# Values estimated by a neural network for known or invented materials (not simulated directly)

ML-r2SCAN meta-GGA gives Zn2PdSr [R3m, #160] a volume per atom of 22.6 A^3/atom.
ML-r²SCAN+U predicts that ZnLaO3 [R-3m] has a volume per atom of 12.9 A^3/atom.
ML-r²SCAN+rVV10 gives Ni4Tl2AuIr2 [I4/mmm, #139] a volume per atom of 14.9 A^3/atom.
ML-r2SCAN meta-GGA predicts that Ga6Cr2Sc3 [P4/mmm, #123] has a volume per atom of 17.2 A^3/atom.
ML-r2SCAN meta-GGA predicts that Ni3TaS4 [P-43m, #215] has a volume per atom of 18.8 A^3/atom.
ML-r²SCAN+rVV10 predicts that AuMgTe4 [P2/c, #13] has a volume per atom of 28.5 A^3/atom.
ML-r2SCAN meta-GGA gives ZnIr2Ti [P4/mmm, #123] a volume per atom of 14.0 A^3/atom.
ML-r2SCAN meta-GGA gives BiSn2Ag2Sr3Cs2 [P3m1, #156] a volume per atom of 38.7 A^3/atom.
ML-r²SCAN+rVV10 gives LaRbCl6 [P-31c, #163] a volume per atom of 34.0 A^3/atom.
ML-r2SCAN meta-GGA gives La2Zr3Co20B4Ir6 [Pmmn] a volume per atom of 12.9 A^3/atom.
ML-r²SCAN+rVV10 gives In4Mg5Te5As3N [Fdd2, #43] a volume per atom of 28.3 A^3/atom.
ML-r2SCAN meta-GGA predicts that Hf2KAsO6 [R3, #146] has a volume per atom of 14.7 A^3/atom.
ML-r2SCAN meta-GGA gives Al3AuPdNiIn3 [P-6, #174] a volume per atom of 18.0 A^3/atom.
ML-r²SCAN+rVV10 gives AgAsOCl4 [P-1] a volume per atom of 23.0 A^3/atom.
ML-r²SCAN+U gives V3MnMg2Ba3F18 [P312, #149] a volume per atom of 14.6 A^3/atom.
ML-r2SCAN meta-GGA gives Fe11YGe [P4/nmm, #129] a volume per atom of 13.4 A^3/atom.
ML-r2SCAN meta-GGA predicts that Al3H2 [P-31c, #163] has a volume per atom of 12.2 A^3/atom.
ML-r2SCAN meta-GGA predicts that YSc5As6 [C2/m, #12] has a volume per atom of 21.2 A^3/atom.
ML-r2SCAN meta-GGA predicts that Hg2CaAs2 [P-3m1, #164] has a volume per atom of 25.0 A^3/atom.
ML-r²SCANh predicts that RbZn7Al16Si8Te16Se16 [P2, #3] has a volume per atom of 28.4 A^3/atom.
ML-r2SCAN meta-GGA gives AuIr3Ti4 [Pmma, #51] a volume per atom of 15.4 A^3/atom.
ML-r²SCAN+rVV10 predicts that VSBr [I-4m2, #119] has a volume per atom of 21.5 A^3/atom.
ML-r²SCAN+rVV10 gives SrSn2Te3 [Cmc21, #36] a volume per atom of 35.4 A^3/atom.
ML-r2SCAN meta-GGA gives Ga2IrNi3Nb2 [P-4m2, #115] a volume per atom of 13.6 A^3/atom.